Estimates, from a fitted model

# ML-estimated heat of formation [eV/atom]; ML-estimated Debye temperature [K]
ZrSe: -1.45, 354
Mo2Pt3: -0.29, 366
Br3Eu: -2.03, 149
ScC3: -0.11, 617
NaAgS: -0.70, 255
TbIO: -3.00, 204
EuPt3: -0.76, 223
Ag2O4Te: -0.75, 210